Rough figures, taken from calculations and perturbed at random.

For the E_bind for neutral defects (isolated defects minus complex) for F on O's site next to La on Zr's site in ZrSiO4 (I41/amd), the approximate HSE value is about 6.29 eV.
With the approximate r²SCAN functional, the E(+/0) - E_VBM for the arsenic-boron pair (As_{Si}–B_{C}) in 4H-SiC works out to -0.3 eV.
[approximate r²SCAN] The segregation energy per defect for a Σ17(530) Cu GB (variant 2) with O_i in void 1 is -1.01 eV.
Approximate HSE | Al in place of Ge or Si at the interface of Si0.5Ge0.5 on Si(110) (1.19×10¹⁴ per cm²) (remark: the alloy is an ordered stand-in) | site energy when replacing silicon in the second atomic layer of Si0.5Ge0.5, with the main interface site taken as zero | about -0.1 eV
According to approximate r²SCAN, the monovacancy formation energy for aluminum-vacancy-assisted migration of aluminum-site magnesium in Al (No. 225, fcc) equals 0.96 eV.
Here the E_bind for Fermi level at the conduction band minimum (isolated defects minus complex) for the arsenic-oxygen pair (As_{C}–O_{C}) in C (No. 227) (remark: As_C–O_C(-1) is lower with its parts further apart) is given by approximate HSE as about 5.35 eV.
In this work, the p-type SBH for Cmcm Zr3AlN(001) on R-3m RbLuS2(0001) (remark: this method failed a lab check: a barrier's change between two metals on one substrate) at the approximate r2SCAN+rVV10 with HSE06 band edges level is about 0.24 eV.
We consider hafnium-vacancy-assisted migration of hafnium-site tantalum in HfO2 (No. 14, monoclinic, 3- charge state), for which the approximate r²SCAN migration barrier ΔE_m in all three dimensions (upper limit) is 4.32 eV.
Entry for Se in place of Ge or Si at the interface of Si0.75Ge0.25 on Si(001) (0.84×10¹⁴ per cm²) (remark: the alloy is an ordered stand-in): approximate r²SCAN energy of segregation to the interface from within Si0.75Ge0.25 = about 0.07 eV.
For aluminum-vacancy-assisted migration of aluminum-site gallium in Al2O3 (No. 12, θ-phase, 3- charge state), the migration barrier along [0 1 0] at the approximate HSE level of theory is 2.19 eV.
For the magnesium-fluorine pair (Mg_{Hf}–F_{i}) in monoclinic HfO2 (remark: Mg_Hf–F_i(-1) can rearrange into a lower defect; Mg_Hf–F_i can rearrange into a lower defect; the host may rearrange around F_i(0); F_i can rearrange into a lower defect), the approximate HSE E_bind for neutral defects (isolated defects minus complex) is about 0.49 eV.
Here the separation work for orthorhombic LaYO3(100) on top of cubic MgO(100) is given by approximate r2SCAN+rVV10 as about 1.4 J m-2.
Applied to a (20-21) grain boundary in ruthenium with carbon filling interstice 1 and sulfur replacing the host atom at the open site, approximate r²SCAN gives the segregation energy per defect as -1.3 eV.
